Q: What does ML-r²SCAN+U give for sodium vanadyl phosphate (space group C2, No. 5)?
A: The bulk modulus B_0 is 100 GPa.

Task: estimate the ML-r2SCAN result for Ac2Au4BaLa2 (space group Immm, No. 71).
Answer: predicted energy band gap 0.00 eV

Q: What does ML-r²SCAN+rVV10 give for the neutral Ge vacancy (VGe) in GeP2SbSe (space group Cmc2_1, No. 36) (Ge-rich conditions)?
A: The energy of formation is 1.05 eV.

Q: What does ML-r2SCAN give for Si6IrRh (space group Imma) (remark: without LO-TO splitting)?
A: The maximum zone-center phonon frequency (no LO-TO splitting) is 466 1/cm.

Q: What does ML-r2SCAN give for Se0.39As0.34S0.27 glass (remark: a learned potential made the glass)?
A: The zero-frequency dielectric constant is 9.5.

Q: What does ML-r²SCAN with HSE06 band edges give for Ge (110) with a VP overlayer (remark: this method failed a lab check)?
A: The n-SBH is 0.59 eV.

Task: estimate the ML-r2SCAN result for the (100) surface of O8TeV2 (space group P2_1/c, No. 14).
Answer: VBM depth below vacuum 8.87 eV

Task: estimate the ML-r2SCAN result for AlGaN2 (10-10) with a NiAs2 overlayer.
Answer: interfacial energy 2.07 J m⁻²

Q: What does ML-r²SCAN+rVV10 give for monolayer GaSe on NiAl(110)?
A: The work per unit area to rigidly separate the interface is 0.32 J m⁻².

Task: estimate the ML model of a learned potential result for S0.61Si0.18Te0.12Ga0.09 glass.
Answer: density 2.52 g/cm^3

Q: What does ML-r²SCAN+rVV10 give for Br2O11Te4Zr2 (space group P-1, No. 2)?
A: The predicted energy band gap is 3.11 eV.

Q: What does ML-r²SCAN with HSE06 band edges give for Hf incorporated on the W sublattice (HfW) in barium tungstate (space group I4_1/a, No. 88) (remark: further charges may be stable)?
A: The (0/1-) level relative to the valence band maximum is 2.35 eV.

Task: estimate the ML-r²SCAN with HSE06 band edges result for Be on B's site in Tm3B5O12 (space group Pmna) (in the growth that favours it most) (remark: further charges may be stable).
Answer: formation energy with the Fermi level at midgap -0.78 eV

Q: What does ML-r2SCAN give for Ca3Cd3Ag4F16 (space group C2/m) (at 300 K)?
A: The isotopically pure lattice thermal conductivity is 1.14 W/(m·K).

Q: What does ML-r2SCAN give for HoScRu2La4 (space group I-4m2) (remark: 4f levels left out)?
A: The predicted energy band gap is 0.00 eV.

Q: What does ML-r²SCAN+rVV10 give for the (0001) surface of As2S2Sn (space group R-3m, No. 166)?
A: The workfunction is 5.44 eV.

Q: What does ML-r2SCAN give for amorphous SiO2/HfO2 with an oxide layer of 75% P and 25% Sn (remark: a learned potential made the glass; this method failed a lab check; the HfO2 is largely crystalline)?
A: The V_t shift is -0.425 V.

Q: What does ML-r2SCAN give for O19Sr4Ta6 (space group Cc, No. 9)?
A: The effective mass (holes) is 4.4 m_e.

Q: What does ML-HSE06 give for ordered Na1.5Li0.5Hf0.5Ti0.5O3 (space group P-31m, No. 162)?
A: The high-frequency relative permittivity is 3.45.

Q: What does ML-HSE06 + SOC give for an InAlAs (In fraction 0.1875)/Hg0.25Cd0.75S0.8125Te0.1875 heterostructure on InP(001) (remark: this method failed a lab check)?
A: The CBO (Hg0.25Cd0.75S0.8125Te0.1875 relative to In0.1875Al0.8125As) is -1.05 eV.

Task: estimate the ML-r²SCAN+rVV10 result for Si0.61Li0.39O1.42 glass (remark: a learned potential made the glass).
Answer: density 2.34 g/cm^3

Q: What does ML-r²SCAN+D3 give for Te0.79Si0.13Ge0.08 glass (remark: a learned potential made the glass)?
A: The predicted E_g excluding tail states is 1.04 eV.

Q: What does ML-HSE06 + SOC give for a Zn0.625Mg0.375S0.375Se0.625/InAlP (In fraction 0.5) heterostructure on CdS0.6875Se0.3125(110) (remark: this method failed a lab check)?
A: The CBO (In0.5Al0.5P relative to Zn0.625Mg0.375S0.375Se0.625) is 0.10 eV.

Q: What does ML-r²SCAN+rVV10 give for Mo (110)/IrO2 (100) (remark: this method failed a lab check)?
A: The ideal work of separation is 4.77 J m⁻².